# Values estimated by a neural network (not calculations)

We ran ML-r²SCAN+rVV10 on orthorhombic SrIn2O4(100)/tetragonal Bi2OS2(001) and found that its interfacial dipole is -0.5 eV.

We ran ML-r²SCAN+rVV10 on R32 Ni3S2(01-12) on Fddd Sc2Se3(001) and found that its interfacial dipole is 0.1 eV.

We ran ML-r²SCAN+rVV10 on hexagonal ZnS(0001)A [4H polytype]/trigonal Mg3Sb2(0001) and found that its interfacial dipole is 1.2 eV.

When cubic NaCl(100)/cubic SnF3(100) is calculated with ML-r²SCAN+rVV10, the interfacial dipole is -0.8 eV.